Estimates for ideal, clean interfaces

ML-estimated r²SCAN+rVV10 run on β-PbF₂(111)/cubic MnS(100) interface finished: work of separation (WoS) = 0.85 J m⁻²
ML-estimated r²SCAN+rVV10 run on monoclinic TaS₃(10-2)/tetragonal TaP(001) interface finished: work of separation (WoS) = 2.95 J m⁻²
ML-estimated r²SCAN+rVV10 run on tetragonal HgCdTe₂(001) [zincblende (100)]/cubic NaBr(100) interface finished: work of separation (WoS) = 0.21 J m⁻²
ML-estimated r²SCAN+rVV10 run on Hf(0001)/LaPO₄(010) interface (remark: this method failed a lab check: a work of adhesion's change between two substrates) finished: interfacial cleavage energy = 1.03 J m⁻²
ML-estimated r²SCAN+rVV10 run on α-MoGe₂(100)/monoclinic XeF₃(10-1) interface (remark: this method failed a lab check: work of separation) finished: work of separation (WoS) = 2.69 J m⁻²
ML-estimated r²SCAN+rVV10 run on cubic Nb₃Sn(110)/orthorhombic CaTiO₃(100) interface (remark: this method failed a lab check: work of separation) finished: work of separation (WoS) = 2.58 J m⁻²
ML-estimated r²SCAN+rVV10 run on cubic BaNbO₃(100)/layered antiperovskite Na₄OI₂(001) interface (remark: this method failed a lab check: work of separation) finished: work of separation (WoS) = 0.41 J m⁻²
ML-estimated r²SCAN+rVV10 run on cubic TaN(100)/orthorhombic CuTe(001) interface finished: work of separation (WoS) = 1.2 J m⁻²
ML-estimated r²SCAN+rVV10 run on CsCl-type TbZn(110)/tetragonal AgAlS₂(101) interface (remark: this method failed a lab check: work of separation) finished: work of separation (WoS) = 1.91 J m⁻²
ML-estimated r²SCAN+rVV10 run on tetragonal Co₂B(101)/cubic MgPd(110) interface finished: work of separation (WoS) = 2.93 J m⁻²
ML-estimated r²SCAN+rVV10 run on monoclinic TaSb₂(001)/cubic Mg₂Ge(110) interface (remark: this method failed a lab check: work of separation) finished: work of separation (WoS) = 1.76 J m⁻²
ML-estimated r²SCAN+rVV10 run on body-centered tetragonal In(101)/monoclinic Ba₂Bi₂O₅(100) interface (remark: this method failed a lab check: work of separation) finished: work of separation (WoS) = 0.66 J m⁻²